Surrogate-model predictions

monoclinic gallium(III) oxide, pair made of Ga-site Ti and O-site P by ML-predicted HSE06 → binding energy of the complex (positive if bound) for EF at midgap -0.36 eV